Learned estimates of DFT results for known or invented materials:

ML-r2SCAN+rVV10 with HSE06 band edges predicts that P6/mmm YB2(11-20) on Fddd InOF(100) (remark: this method failed a lab check) has a ΦBn of -0.54 eV. ML-r2SCAN+rVV10 with HSE06 band edges predicts that Fm-3m Pt(100) on P4/nmm SmAgOS(001), fit 2 (remark: this method failed a lab check; 4f levels left out) has a ΦBn of 1.43 eV. ML-r2SCAN+rVV10 with HSE06 band edges predicts that the Al(110) (Fm3̄m)/TbPO₄(100) (I4₁/amd) interface (remark: this method failed a lab check; 4f levels left out) has a ΦBn of 2.69 eV. ML-r2SCAN+rVV10 with HSE06 band edges predicts that P63/mmc Pt2Si3(0001) on F-43m LuNiSb(110) (remark: this method failed a lab check) has a ΦBn of 0.31 eV.